Predictions of a model fitted to DFT (not simulated directly)

With ML-DFT (r2SCAN), we obtain for intermetallic Ca₂Ba₂Co (P4/mmm) a daylight transmittance of a 10 nm film of 43.0 %.
With ML-DFT (r2SCAN), we obtain for V5Ga2B2C (R-3m) a daylight transmittance of a 10 nm film of 20.7 %.
Calculations on RhPdAgSn (F-43m) with ML-DFT (r2SCAN) yield a daylight transmittance of a 10 nm film of 35.6 %.
With ML-DFT (r2SCAN), we obtain for Sr2CuAu3Al4 (P-4m2) a daylight transmittance of a 10 nm film of 30.1 %.
With ML-r2SCAN+rVV10, we obtain for Pd₂AlTe₆ (palladium aluminum telluride) (C2/m) a daylight transmittance of a 10 nm film of 24.3 %.
Calculations on intermetallic ScNb₄AlGa₂ (P4/mmm) with ML-DFT (r2SCAN) yield a daylight transmittance of a 10 nm film of 20.6 %.
Calculations on Al₄AuSi₃ (aluminum gold silicide) (P4/mmm) with ML-DFT (r2SCAN) yield a daylight transmittance of a 10 nm film of 16.3 %.
With ML-DFT (r2SCAN), we obtain for Ta₃MnZn₂C (tantalum manganese zinc carbide) (F-43m) a daylight transmittance of a 10 nm film of 20.6 %.
Calculations on intermetallic CaIr₂Mg₃ (P4/mmm) with ML-DFT (r2SCAN) yield a daylight transmittance of a 10 nm film of 30.4 %.
Calculations on intermetallic VRh₅In₄ (P4/mmm) with ML-DFT (r2SCAN) yield a daylight transmittance of a 10 nm film of 25.1 %.
With ML-DFT (r2SCAN), we obtain for Sr3Cu2V7 (R-3m) a daylight transmittance of a 10 nm film of 24.6 %.
Calculations on SnCa2LaS4 (P2/m) with ML-DFT (r2SCAN) yield a daylight transmittance of a 10 nm film of 75.2 %.